Estimated by a model fitted to DFT

[estimated HSE06] cubic Sc2O3 in Ia-3, Ga on Sc's site next to interstitial Mn: binding energy (positive if they attract) (Ga_Sc(0) + Mn_i(-1) → Ga_Sc–Mn_i(-1)) = 0.81 eV
[ML-predicted HSE06] CuAu-type InGaAs2, Be substituting for Ga with the Zr_Ga substitutional defect as its nearest neighbour, an ordered alloy: pair binding energy for a Fermi level at mid-gap = 0.3 eV
[estimated HSE06] anatase TiO2, interstitial F next to interstitial Ni: binding energy associated with F_i(-1) + Ni_i(+1) → F_i–Ni_i(0) = 0.29 eV
[ML-predicted r2SCAN] fluorite-type NiSi2, vacancy-assisted B on Ni sites (with V_Ni): activation energy for migration = 2.85 eV